GaSbTi4 (P-1, No. 2) was studied in ML-r2SCAN, where its density of electronic states at εF equals 0.597 per eV per atom.

Within ML-r²SCAN+rVV10 with HSE06 band edges, an O dopant on a S site (O_S) in cadmium sulfide (R3m, No. 160) (in the growth environment that most promotes this defect) (remark: further charges may be stable) is found to have a defect formation energy at the valence band maximum (q = 0) of 0.53 eV.

Cl5LiRbU (C2/c, No. 15) was studied in ML-r²SCAN+U+rVV10, where its splitting between the top valence band and the next same-spin band equals 0.002 eV.

MgHgS2 (I-42d) was studied in ML-r²SCAN+rVV10, where its mh (∥ ab) equals 1.23 m_e.

Pt8Rh8Sc15V (F-43m, No. 216) was studied in ML-r2SCAN, where its modulus of elasticity in tension equals 146 GPa.

Al6Cu6La (Immm, No. 71) was studied in ML-r2SCAN, where its T_lum (film thickness 10 nm) equals 17.8 %.

Within ML-r2SCAN, Au13Fe3Pt13Te3 (P4mm, No. 99) is found to have a speed of sound (transverse waves) of 1.39 km s⁻¹.

Al0.75Ga0.25As0.5P0.5/Ge on GaAs(001) was studied in ML-HSE06 + SOC, where its estimated band gap of Al0.75Ga0.25As0.5P0.5 equals 1.88 eV.